Calculated results with some random noise added

## hexagonal La2O3, +4 state of Zr_i
approximate r2SCAN results
migration enthalpy (within the (0 0 1) plane): 1.45 eV

## BeO (P63mc), Ge migration by the interstitial mechanism, wurtzite, charge 0
approximate HSE06 results
activation energy for migration (within the (0 0 1) plane): 0.86 eV

## SnO2 (P42/mnm), Ge migration by the vacancy mechanism, rutile, on Sn's site, paired with a vacancy of Sn, charge -4
approximate r2SCAN results
remark: r2SCAN's barrier changed by -0.31 eV from the smaller supercell to the larger, so it may not be converged in the cell's size
long-range migration barrier (in all three dimensions): 2.55 eV

## Mo (Im-3m), Cr hopping via vacancies, bcc, on Mo's site, paired with a vacancy of Mo
approximate r2SCAN results
migration barrier (in all three dimensions): 1.61 eV

## Si3N4, Mn in interstitial configuration carrying total charge +2, β-phase, unpaired electrons: 5
approximate HSE06 results
migration barrier (along [0 0 1]): 0.28 eV

## MgO, Br interstitial with charge -1, rock-salt
approximate r2SCAN results
activation energy for migration (in all three dimensions): 1.88 eV

## zinc-blende ZnSe, -1 state of vacancy-mediated N_Se (V_Se partner)
approximate r2SCAN results
migration barrier (in all three dimensions): 2.97 eV

## HfO2, N on the O site paired with a O vacancy, q = +1, polar orthorhombic
approximate HSE06 results
migration barrier (along [0 0 1]): 0.88 eV

## ZnO (P63mc), Cu atom at an interstitial site in charge state +1, wurtzite
approximate HSE06 results
migration enthalpy (within the (0 0 1) plane): 0.53 eV

## SiC, As interstitial in the +1 charge state, 4H, unpaired electrons: 2
approximate HSE06 results
remark: If the spin changes on the way, to 0 unpaired electrons, the barrier in HSE06 could be as low as 3.06 eV
long-range migration barrier (within the (0 0 1) plane): 2.46 eV

## rock-salt TaC, B atom at an interstitial site
approximate r2SCAN results
activation energy for migration (in all three dimensions): 1.26 eV

## bulk hexagonal BN, F_N + V_N complex, q = +3
approximate HSE06 results
remark: r2SCAN's barrier changed by -0.39 eV from the smaller supercell to the larger, so it may not be converged in the cell's size; The guest and the vacancy have formal charges of one sign, so they may repel, and be kept together only by the definition; At the highest saddle the closed shell isn't the lowest electronic state
migration enthalpy (in all three dimensions): 4.46 eV

## TiO2, interstitial He atom with charge 0, anatase
approximate r2SCAN results
long-range migration barrier (in all three dimensions): 0.08 eV

## AlAs (F-43m), Hf atom at an interstitial site carrying total charge +1, zinc-blende, unpaired electrons: 3
approximate r2SCAN results
remark: If the spin changes on the way, to 1 unpaired electrons, the barrier in r2SCAN could be as low as 1.39 eV
migration barrier (in all three dimensions): 2.1 eV

## BAs (F-43m), Zn migration by the interstitial mechanism, zinc-blende, charge +2
approximate HSE06 results
migration energy (in all three dimensions): 1.43 eV

## SrTiO3 (I4/mcm), migration of interstitial palladium, tetragonal, charge +2
approximate HSE06 results
activation energy for migration (in all three dimensions): 3.43 eV